Task: estimate the ML-r²SCAN+U result for hexagonal KMnMoO₃F (#188).
Answer: dE_g/dP -29 meV/GPa

Q: What does ML-DFT (r2SCAN) give for orthorhombic MoAg₃O₃N (#31)?
A: The dE_g/dP is -5 meV/GPa.